Every entry in this file is a machine-learned estimate of what the listed functional would return, not a calculated or measured result. Some random noise has been added.

The segregation energy per atom (most stable interface position minus a position inside the semiconductor) obtained with surrogate r2SCAN for an extra vanadium atom between lattice sites at the interface of HfZn2 on Si(001) (remark: an idealized interface) is -2.51 eV.
At the surrogate r2SCAN level, the segregation energy (minimum dopant energy over interface sites minus its energy within the semiconductor) for Zn substituting for Si at the interface between PdGe (MnP type) and Si(111) (remark: an idealized interface) is -1.89 eV.
The short answer is that the surrogate r2SCAN dopant segregation energy (positive if the dopant prefers the semiconductor interior to every interface site) for a single Zr interstitial at the plane of contact between Sr and Si(111) (remark: an idealized interface) is -2.2 eV.
Question: For vanadium at an interstitial site in the interfacial region of Yb3Ge5/Si(111) (remark: an idealized interface), what is the segregation energy (minimum dopant energy over interface sites minus its energy within the semiconductor) in surrogate r2SCAN? Answer: about -0.8 eV.
Surrogate r2SCAN predicts the segregation energy (negative when the best interface site is more stable than a site inside the semiconductor) for Zr at an interstitial site placed at the ScSn2-on-Si(110) interface (remark: an idealized interface) to be -1.95 eV.
We consider Mg at a site normally held by Si at the boundary between Si(111) and a film of Nb6C5 (relaxed from COD 1536531) (remark: an idealized interface), for which the surrogate r2SCAN interface segregation energy (lowest-energy interface site minus semiconductor bulk site) is about -4.2 eV.
With the surrogate r2SCAN functional, the best-site segregation energy for N substituting for Si in the interfacial region of VN/Si(111) (remark: an idealized interface) works out to -1.9 eV.
In surrogate r2SCAN, the interfacial dopant segregation energy associated with the Ag3Sn/Si(001) heterointerface hosting Sb substituting for Si (remark: an idealized interface) is -1.0 eV.
